Machine-learned estimates follow: all values approximate what the named method would give, and none is a calculation or measurement. Some random noise has been added.

ML-estimated DFT-r2SCAN predicts the separation energy per unit area (after relaxation, impurity kept on the side that minimizes the energy) for the interface between Nb(110) and Ta-terminated tungsten carbide-structured TaN(0001) containing a sheet density of 1.3e15 Mn atoms per cm² (remark: not checked against measurements) to be 4.8 J/m2.
The ML-estimated r2SCAN+rVV10 functional places the relaxed work of separation for a layer of Sn(100) on a substrate of β-silicon nitride-structured Si3N4(0001) with N at a coverage of 1/3 ML sandwiched between them (remark: this method failed its lab check) at 0.7 J/m2.
In this work, the relaxed interfacial work of separation for the Ni(111)/ZrSiO4(101) interface after the addition of 3.4 atoms/nm² of S (remark: not checked against measurements) at the ML-estimated DFT-r2SCAN level is 0.14 J/m2.
Using ML-estimated r2SCAN+rVV10, we find that the relaxed work of adhesion for the Cr(110)/WB(112) stack with S impurities at 5.2e14 cm⁻² between the layers (remark: this method has passed no lab check, and failed one on pairs that react) is about 1.9 J/m2.
